{"formula": "NaPbB5O9", "sg": "P2_1/c", "case": "Bi dopant on a Pb site (Bi_Pb), in the growth limit that most favours this defect", "xc": "ML-r2SCAN with HSE06 band edges", "remark": "further charges may be stable", "formation energy for EF in the middle of the band gap [eV]": 0.5}
{"formula": "Im-3m Na(100) on P42/nmc ZrO2(100), fit 2", "xc": "ML-r2SCAN+rVV10", "remark": "this method failed a lab check", "work of separation W_sep [J/m^2]": 0.8}